- NdNiP (space group P6_3/mmc): ML-DFT (r2SCAN) ρ(300 K) 47 uOhm cm
- Al2CrS4 (space group Fd-3m): ML-DFT (PBEsol) ρ(300 K) 80 uOhm cm
- ZrSbGe4 (space group Cmmm): ML-DFT (PBEsol) ρ(300 K) 24.5 uOhm cm
- Ti2Si3As (space group Cmcm): ML-DFT (PBEsol) ρ(300 K) 22.3 uOhm cm
- Sc3Ag (space group Cmcm): ML-PBEsol + SOC ρ(300 K) 127 uOhm cm
- NbAg (space group P4/nmm): ML-PBEsol + SOC ρ(300 K) 15.1 uOhm cm
- Nb7Ru6B8 (space group P6/m): ML-DFT (r2SCAN) ρ(300 K) 82 uOhm cm
- MgCu2Si2 (space group I4/mmm): ML-DFT (PBEsol) ρ(300 K) 8.3 uOhm cm
- V4GaC2 (space group Cmcm): ML-DFT (r2SCAN) ρ(300 K) 48 uOhm cm
- LaRu2Ge2 (space group Fddd): ML-DFT (r2SCAN) ρ(300 K) 62 uOhm cm
- NbY3Mo2C6 (space group R-3m): ML-DFT (r2SCAN) ρ(300 K) 123 uOhm cm
- CaLaNd7Th7Mn4Ni28 (space group R-3m): ML-DFT (r2SCAN) ρ(300 K) 108 uOhm cm